Machine-learning estimates, not calculations

formula; space group; case; method; result
monoclinic ZrO2; P21/c; nearest-neighbor pair of P on the Zr site and Ag on the Zr site; ML-estimated HSE06; complex binding energy for total charge 0 1.09 eV
orthorhombic Si2N2O; -; nearest-neighbour pair of O substituting for N and Cl occupying one O site; estimated HSE06; binding energy (positive if they attract) (Fermi level at mid-gap) -0.58 eV
zinc-blende InP; -; cadmium in place of one indium atom next to silicon in place of one phosphorus atom; ML-estimated HSE06; complex binding energy, Cd_In(-1) + Si_P(-1) → Cd_In–Si_P(-2) -0.45 eV
cubic Sc2O3; Ia-3; one Ge atom in place of a host Sc atom next to the Cu interstitial; estimated HSE06; binding energy (positive if they attract) (between neutral defects) 2.86 eV
θ-Al2O3; -; Be_Al-Mg_Al complex; ML-HSE06; binding energy for E_F pinned at mid-gap -0.49 eV
zinc-blende GaP; F-43m; missing Ga atom beside Se in place of one P atom; estimated HSE06; complex binding energy with E_F at the conduction band's bottom 1.75 eV
wurtzite GaN; -; nearest-neighbour configuration of Ge substituting for Ga and the Li interstitial; estimated HSE06; binding energy for E_F pinned at the valence band's top -0.48 eV
rock-salt MgO; -; complex of phosphorus on the oxygen site and interstitial lithium; estimated HSE06; complex binding energy with E_F at the valence band's top -1.33 eV
SiGe, ordered as zinc blende (the real alloy is random); -; nearest-neighbour configuration of P occupying one Si site and substitutional In on the Ge site; surrogate HSE06; neutral complex dissociation energy 1.81 eV
wurtzite AlN; -; Mn occupying one Al site directly beside substitutional Ge on the Al site; ML-HSE06; fixed-charge binding energy (q = +2) -0.46 eV
α-tin monoxide; P4/nmm; La replacing Sn neighboring a vanadium interstitial defect; ML-predicted hybrid DFT (HSE06); binding energy Eb (isolated defects minus complex) for neutral defects 1.3 eV
polar orthorhombic HfO2; Pca21; N_O-V_Hf complex; ML-estimated HSE06; binding energy (positive if they attract) (N_O(0) + v_Hf(-1) → N_O–v_Hf(-1)) 3.55 eV
2H-WSe2; -; substitutional Re on the W site next to the Ta-on-W substitution; ML-HSE06; neutral binding energy 1.46 eV
InGaZnO4; P2/m; oxygen interstitial beside sodium in place of one indium atom, an ordered alloy; ML-HSE06; binding energy of the pair in charge state -1 1.36 eV
β-Si3N4; -; substitutional K on the Si site directly beside the P-on-Si substitution; ML-HSE06; charge-conserving binding energy for K_Si(-2) + P_Si(+1) → K_Si–P_Si(-1) 1.89 eV
Si-I; -; Ga_Si-Se_Si pair; ML-HSE06; binding energy for E_F pinned at mid-gap 1.38 eV